antifluorite CMg2, Pt_i by an ML model of the study of a defect (r2SCAN, against HSE06's band edges) (remark: further charges may be stable) => mid-gap defect formation energy in the most favourable chemical-potential limit 5.60 eV
MgMo7ORh3 in P42/mnm, V_Mo^{0}, Mo-rich limit by ML-r2SCAN => E_f 2.04 eV
a-Si–Al–O–N (30.9 at.% Si, 4.2 at.% Al, 58.4 at.% O and 6.5 at.% N) by an ML model of a learned potential => specific mass 2.34 g/cm³
AgBiF4 in I4/mcm, S on F's site by ML-HSE06 (remark: further charges may be stable) => (−1/0) acceptor level above the valence band 1.48 eV
ZnS (110) (F-43m) deposited on Zn2SnO4 (101) (Imma) [spinel (111)] by ML-r2SCAN+rVV10 (remark: this method failed a lab check) => work of separation 0.94 J/m2
Ba7Mn6O23SrTi2 in P1 by ML-HSE06 => estimated band gap 2.19 eV
Th2CrIn2N5 in I4/mmm, (111) surface by ML-r2SCAN => work function φ 3.40 eV
Li2NaNp3Se6 in C2/m, (001) slab, from the bulk band edges by ML-HSE06 => valence band maximum below the vacuum level 3.58 eV
CoInO8W2 in C2/c, O_i, at the chemical potential limit most favorable to the defect by ML-r2SCAN with HSE06 band edges (remark: further charges may be stable) => formation energy with the Fermi level at midgap 2.24 eV
YCr6Fe3O24 in P-421m by ML-r2SCAN (remark: without LO-TO splitting) => highest phonon wavenumber at q = 0 (without LO–TO splitting) 1051 1/cm
CdSeTe (81.25% Te)/HgMgTe (68.75% Hg) grown on Zn0.5625Cd0.4375Te(001) by ML-HSE06 + SOC (remark: this method failed a lab check) => valence band offset ΔEv (positive if lower in Hg0.6875Mg0.3125Te) -0.25 eV
Ca2Ru5Si4 in Fmmm by ML-r2SCAN => formation energy per atom -0.58 eV atom⁻¹
amorphous Ti45Nb25Si18Al12 oxide by ML-r2SCAN+rVV10 (remark: a learned potential made the glass) => Young's modulus E 93 GPa
Fm-3m Co2MnSi(110) on Pm-3m VIr3(110) by ML-r2SCAN+rVV10 (remark: this method failed a lab check) => work of separation 5.04 J/m2
S4SrY2 in Cmcm, H_i by ML-HSE06 (remark: further charges may be stable) => (−1/0) acceptor level above the valence band 2.30 eV
AlBiPd2Zr2 in P1 by ML-r2SCAN => compression modulus 122 GPa
Pd (100) contact to SnO monolayer by ML-r2SCAN+rVV10 with HSE06 band edges (remark: this method failed a lab check) => n-type barrier height 2.08 eV
a-Hf–Si–La–O (17.3 at.% Hf, 12.6 at.% Si, 4.1 at.% La and 66 at.% O) by ML-r2SCAN (remark: a learned potential made the glass) => static relative permittivity 12.7
As2CaO6 in R3, one calcium and one arsenic atom with their lattice sites swapped, charge: 0 by ML-r2SCAN => ΔE for site exchange of a nearby atom pair 5.40 eV
monolayer TiS3 on NbN(100) by ML-r2SCAN+rVV10 => ideal work of separation (unrelaxed) 2.42 J/m2
P14Sr3 in P21/c, Nb_P, at the chemical potential limit most favorable to the defect by ML-r2SCAN with HSE06 band edges (remark: further charges may be stable) => formation energy with the Fermi level at midgap 3.61 eV
BaSrAg2Sb2 in Pm by ML-r2SCAN and r2SCAN+rVV10 => εs 19.6
Ba2PSe6 in C2, (10-1) slab, from the bulk band edges by ML-HSE06 => valence band maximum below the vacuum level 5.40 eV
(Dy,W)Ox-inserted amorphous SiO2/HfO2 (inserted cations: 75% Dy, 25% W) by ML-r2SCAN (remark: a learned potential made the glass; this method failed a lab check; the HfO2 is largely crystalline) => change in threshold voltage -0.265 V
BiTaO4 (100) (Pnna) deposited on W (110) (Im-3m), fit 2 by ML-r2SCAN+rVV10 (remark: this method failed a lab check) => work of separation 2.72 J/m2
amorphous Si59B41 oxynitride with 27% N by ML-r2SCAN+rVV10 (remark: a learned potential made the glass) => per-atom formation energy -2.23 eV atom⁻¹
Hf2O4RhZr in Imma by ML-r2SCAN+rVV10 => estimated band gap 0.00 eV
Co4Ga2Ti3 in Cmcm by ML-r2SCAN => formation energy per atom -0.39 eV atom⁻¹
amorphous Co42Nb35Ba23 oxide by ML-r2SCAN (remark: a learned potential made the glass) => static relative permittivity 15.7
Mo3Bi on amorphous HfO2 by ML-r2SCAN (remark: a learned potential made the glass; this method failed a lab check) => effective metal work function 4.10 eV
a-Al2O3/GaSb by ML-r2SCAN with hybrid band edges (remark: a learned potential made the glass; this method failed a lab check) => electron injection barrier 2.34 eV
Sr0.5Ca0.5HfO3/Ba0.5Pb0.5Zr0.5Ge0.5O3 grown on LaSc0.5In0.5O3(001) by an ML model of a dielectric-dependent hybrid + SOC (remark: this method failed a lab check) => valence band offset ΔEv (positive if lower in Ba0.5Pb0.5Zr0.5Ge0.5O3) -0.86 eV